AuSi (space group Pnma), neutral Au vacancy, Au-rich by ML-r2SCAN => energy of formation 1.01 eV
CdY$_7$Cl$_{12}$ (space group R-3), neutral yttrium-site vacancy ($\mathrm{V_{Y}}$), Y-rich by ML-r2SCAN+rVV10 => energy of formation 1.36 eV